Surrogate-model predictions

formula & theory & remark & interface separation energy [J/m2] \\
\hline
Mg(0001) (P6$_3$/mmc) with a PtCoO$_2$(11$\bar{2}$0) (R$\bar{3}$m) overlayer & ML-predicted r2SCAN+rVV10 & - & 2.76 \\
TeO$_2$(110) (P4$_1$2$_1$2) with a TaO$_2$(100) (P4$_2$/mnm) overlayer & ML-predicted r2SCAN+rVV10 & this method failed a lab check: work of separation & 1.2 \\
Ti$_2$AlN(0001) (P6$_3$/mmc) with a VTc(110) (Pm$\bar{3}$m) overlayer & ML-predicted r2SCAN+rVV10 & - & 5.33 \\
Pm-3n Cr3Si(110) on F-43m TaRuSb(110) & ML-predicted r2SCAN+rVV10 & this method failed a lab check: work of separation & 4.36 \\